Properties predicted by machine learning.

Q: What does ML-r2SCAN give for CsTa16C8P4Se8 (space group P-6m2)?
A: The E_coh is 6.85 eV atom⁻¹.

Task: estimate the ML-r2SCAN result for Sc2S2Se (space group P6_3/mmc).
Answer: E_coh 5.38 eV atom⁻¹

Task: estimate the ML-r2SCAN result for Ca2SeF2 (space group I4/mmm).
Answer: E_coh 5.14 eV atom⁻¹

Q: What does ML-r2SCAN give for Ti4SnAs2S (space group Pmmm)?
A: The E_coh is 4.81 eV atom⁻¹.

Q: What does ML-r²SCAN+rVV10 give for GaSnSiAs (space group R3m)?
A: The E_coh is 3.70 eV atom⁻¹.

Task: estimate the ML-r2SCAN result for CaMg7Si4 (space group P-43m).
Answer: E_coh 2.94 eV atom⁻¹

Task: estimate the ML-r2SCAN result for LuTi3V6Cu2Sb (space group Cmmm).
Answer: E_coh 4.53 eV atom⁻¹

Task: estimate the ML-r²SCAN+rVV10 result for K3ZnCl5 (space group I4/mcm).
Answer: E_coh 3.26 eV atom⁻¹

Q: What does ML-r2SCAN give for Cr8Ni3BiPt36 (space group P-3m1)?
A: The E_coh is 5.42 eV atom⁻¹.

Q: What does ML-r2SCAN give for Zn2IrCu2 (space group C2/m)?
A: The E_coh is 3.64 eV atom⁻¹.

Q: What does ML-r²SCAN+rVV10 give for Li2Cr2O7 (space group C2/m)?
A: The E_coh is 4.76 eV atom⁻¹.

Task: estimate the ML-r2SCAN result for Cd2(SeO4)(OLi)2 (space group C2/c).
Answer: E_coh 3.68 eV atom⁻¹